Estimates only: a machine-learned model predicted what each named method would give, and no value below is a calculation or measurement. Some random noise has been added.

In the case of the F interstitial where amorphous Ti0.8Si0.2O2 meets SiGe(001) (remark: an idealized interface; a learned potential made the glass), the interfacial segregation energy (energy at the preferred interface site, taking the semiconductor interior as zero) from ML-predicted r2SCAN is -1.5 eV.
Here the segregation energy (dopant energy at the best interface site minus that inside the semiconductor) for substitutional Sb where CoSi (FeSi type) meets Ge(111) (remark: an idealized interface) is given by ML-predicted r2SCAN as -1.2 eV.
As for the S_Si substitutional defect at the interface of Si(110) with an overlayer of AuZn (relaxed from COD 1510322) (remark: an idealized interface), the bulk-to-interface transfer energy (dopant energy at the best interface site minus that in the semiconductor) with ML-predicted r2SCAN comes out at -2.24 eV.
Our ML-predicted r2SCAN estimate of the bulk-to-interface segregation energy for an extra W atom between lattice sites in the interfacial region of VH2/Si(001) (remark: an idealized interface) is -2.4 eV.
